ML-DFT (r2SCAN) gives CrYF6 in R-3 a B_0 of 13.9 GPa.
ML-DFT (r2SCAN) gives Pd7ZrSb2 in I4/mmm a B_0 of 145 GPa.
ML-DFT (PBEsol) predicts that Pd7CoAs2 in I4/mmm has a B_0 of 176 GPa.
ML-DFT (r2SCAN) gives Ir3Ti2Li in P4/mmm a B_0 of 206 GPa.
ML-DFT (r2SCAN) predicts that ordered Sc3In0.75Ga0.25 in P4/mmm has a B_0 of 66 GPa.
ML-r2SCAN+rVV10 predicts that Ir4Cr2Nb2TaLi3 in P-3m1 has a B_0 of 190 GPa.
ML-DFT (PBEsol) predicts that Sn2ZnMn9 in Immm has a B_0 of 170 GPa.
ML-DFT (r2SCAN) gives Ba2SrCa3 in Cmmm a B_0 of 12.1 GPa.